# Predictions of a model fitted to DFT for materials that may not exist (not simulated directly)

ML-r2SCAN meta-GGA run on Si0.68Al0.32OxNy glass (N/(N+O) = 0.13) (remark: a learned potential made the glass) finished: formation energy per atom (ΔE_f) = -2.67 eV atom⁻¹